TaNi2Ge (space group P63/mmc) by ML-r2SCAN => ε2^inter(0.5 eV) 16.9
KMg4In4Rh3Au (space group P21/c) by ML-r2SCAN => ε2^inter(0.5 eV) 65
Ru₂PdSn₂NiCo (space group #11) by ML-r2SCAN => ε2^inter(0.5 eV) 64
Zn₉VTi₄Ba₃Si₆ (space group #164) by ML-r2SCAN => ε2^inter(0.5 eV) 36.0
Ga₄Zn₂Al₂Ti₆Ca (space group #99) by ML-r2SCAN => ε2^inter(0.5 eV) 47
CuRh₃B₂ (space group #42) by ML-r2SCAN => ε2^inter(0.5 eV) 55
CuPd₂B (space group #63) by ML-r2SCAN => ε2^inter(0.5 eV) 41.6
MoAl₃ (space group #225) by ML-r2SCAN => ε2^inter(0.5 eV) 18.2
CaCoPt2Ga4 (space group R-3m) by ML-r2SCAN => ε2^inter(0.5 eV) 41.8
InReTe9Pt4 (space group Pmna) by ML-r²SCAN+rVV10 => ε2^inter(0.5 eV) 15.1
Sr₉Ba₃Si₃C₁₄O₆ (space group #123) by ML-r²SCAN+rVV10 => ε2^inter(0.5 eV) 4.9
Ti2CuW2 (space group Pm-3n) by ML-r2SCAN => ε2^inter(0.5 eV) 84
ZrAg21Sn8Au7F3 (space group I4/mmm) by ML-r2SCAN => ε2^inter(0.5 eV) 96
NaZn₂Ni₃SnGe₂Rh₂ (space group #216) by ML-r2SCAN => ε2^inter(0.5 eV) 54
SnPt₅La (space group #29) by ML-r2SCAN => ε2^inter(0.5 eV) 58
Nb₃TaZn₄N₈ (space group #166) by ML-r2SCAN => ε2^inter(0.5 eV) 7.2
Cu₃AgZr₄ (space group #166) by ML-r2SCAN => ε2^inter(0.5 eV) 83
Pt₇Ta (space group #139) by ML-r2SCAN => ε2^inter(0.5 eV) 112
Bi₈Ba₃Sr₄ (space group #26) by ML-r²SCAN+rVV10 => ε2^inter(0.5 eV) 12.6
Mo₄Rh₃Nb (space group #47) by ML-r2SCAN => ε2^inter(0.5 eV) 85
Ho₆PSe₃S₂ (space group #12) by ML-r2SCAN => ε2^inter(0.5 eV) 53
Sc5Se4Te (space group P-1) by ML-r²SCAN+rVV10 => ε2^inter(0.5 eV) 51
AuPdLa₂P₂ (space group #187) by ML-r2SCAN => ε2^inter(0.5 eV) 9.0
VTaB₃ (space group #63) by ML-r2SCAN => ε2^inter(0.5 eV) 69